Estimates for ideal, clean interfaces

Calculations on P63/mmc MnAs(10-11) on Pmc21 AlInN2(110) [wurtzite (10-10)] with estimated r²SCAN+rVV10 (remark: this method failed a lab check: work of separation) yield a work of separation (WoS) of 1.6 J m⁻².

With estimated r²SCAN+rVV10, we obtain for the cubic K$_2$SnCl$_6$(100)/tetragonal BaHI(001) interface a work of separation (WoS) of 0.2 J m⁻².